## monoclinic ferric niobate (No. 11)
ML-r2SCAN+U results
DOS-weighted average phonon frequency ω_av: 375 cm⁻¹

## orthorhombic Pt3Rh3Ta2 (No. 47)
ML-r²SCAN results
DOS-weighted average phonon frequency ω_av: 146 cm⁻¹

## monoclinic Th2PbRb2Sb6 (No. 12)
ML-r2SCAN+rVV10 results
DOS-weighted average phonon frequency ω_av: 90 cm⁻¹

## rhombohedral cadmium dibromide (No. 166)
ML-r2SCAN+U+rVV10 results
DOS-weighted average phonon frequency ω_av: 104 cm⁻¹

## triclinic CeLi21O7F11 (No. 2)
ML-r2SCAN+rVV10 results
DOS-weighted average phonon frequency ω_av: 364 cm⁻¹

## Cu2GeF8 (C2/m)
ML-r²SCAN results
DOS-weighted average phonon frequency ω_av: 300 cm⁻¹

## trigonal CoC2F2 (No. 164)
ML-r2SCAN+rVV10 results
DOS-weighted average phonon frequency ω_av: 484 cm⁻¹

## rhombohedral tricalcium borate (No. 167)
ML-r²SCAN results
DOS-weighted average phonon frequency ω_av: 481 cm⁻¹

## orthorhombic Pt2SrO5 (No. 60)
ML-r²SCAN results
DOS-weighted average phonon frequency ω_av: 369 cm⁻¹

## Li2In2S5 (Cmcm)
ML-r²SCAN results
DOS-weighted average phonon frequency ω_av: 210 cm⁻¹

## monoclinic Cd4Al2MgSi2Se11 (No. 15)
ML-r2SCAN+rVV10 results
DOS-weighted average phonon frequency ω_av: 170 cm⁻¹

## Mg2GeSe4 (Pnma)
ML-r²SCAN results
DOS-weighted average phonon frequency ω_av: 167 cm⁻¹